Q: What does ML-r²SCAN give for La3Ca2Li8K3P8 (P-3m1)?
A: The electron effective mass is 0.73 m0.

Q: What does ML-r2SCAN+rVV10 give for SnCdBa7P8 (P21212)?
A: The electron effective mass is 1.09 m0.

Q: What does ML-r2SCAN+rVV10 give for Bi8Ge6O23 (P1)?
A: The electron effective mass is 2.8 m0.

Task: estimate the ML-r2SCAN, without spin-orbit coupling, over all directions result for Sn2CdGeSe4 (R3m).
Answer: electron effective mass 0.223 m0

Task: estimate the ML-r2SCAN+rVV10 result for B17H17S2 (P-1).
Answer: electron effective mass 4.9 m0

Task: estimate the ML-r2SCAN+U result for MoSnFeMgLa2O9 (P212121).
Answer: electron effective mass 8.1 m0

Q: What does ML-r2SCAN+rVV10 give for MnLi2S2 (I4/mmm)?
A: The electron effective mass is 1.57 m0.

Q: What does ML-r2SCAN+rVV10 give for MgRb2CsCl5 (Immm)?
A: The electron effective mass is 0.45 m0.

Q: What does ML-r2SCAN+rVV10 give for RbK2Ag3P2 (R-3m)?
A: The electron effective mass is 0.31 m0.

Q: What does ML-r²SCAN give for NbOF3 (P212121)?
A: The electron effective mass is 3.2 m0.

Task: estimate the ML-r²SCAN result for Na3H5Te4O16 (P-1).
Answer: electron effective mass 0.61 m0

Q: What does ML-r2SCAN+U give for MnKFr2OF5 (I4mm)?
A: The electron effective mass is 8.2 m0.

Q: What does ML-r2SCAN+rVV10 give for C10H9CuN3O6PV (P-1)?
A: The electron effective mass is 20.8 m0.

Q: What does ML-r2SCAN+rVV10 give for TlAg3TeMoS7 (Pna21)?
A: The electron effective mass is 2.20 m0.

Q: What does ML-r2SCAN+rVV10 give for C6H8CdI2P4 (C2/c)?
A: The electron effective mass is 1.71 m0.

Task: estimate the ML-r2SCAN+rVV10 result for GaKSe (C2/m).
Answer: electron effective mass 0.32 m0

Q: What does ML-r2SCAN, without spin-orbit coupling, over all directions give for Cr2Si2O7 (C2/m)?
A: The electron effective mass is 2.37 m0.

Task: estimate the ML-r²SCAN result for metavariscite AlPO4·2H2O.
Answer: electron effective mass 0.50 m0

Task: estimate the ML-r2SCAN+rVV10 result for Cl (Cmce).
Answer: electron effective mass 2.60 m0

Q: What does ML-r2SCAN+rVV10 give for Ag2RuF6 (R-3)?
A: The electron effective mass is 22.1 m0.

Q: What does ML-r2SCAN+rVV10 give for CdBaGeSe4 (P21)?
A: The electron effective mass is 0.59 m0.

Q: What does ML-r2SCAN+rVV10 give for Ca3PuO2F6 (Cmmm)?
A: The electron effective mass is 22.7 m0.

Q: What does ML-r²SCAN give for Zn2MgTeO6 (C2/c)?
A: The electron effective mass is 0.34 m0.

Task: estimate the ML-r2SCAN+rVV10 result for Sr2(C2O4)2·7H2O (C2/c).
Answer: electron effective mass 9.5 m0